Surrogate-model predictions

α-Al2O3 [R-3c], Li_Al-Zr_Al complex by ML-HSE06 -> defect-pair binding energy for Li_Al(-1) + Zr_Al(+1) → Li_Al–Zr_Al(0) 0.95 eV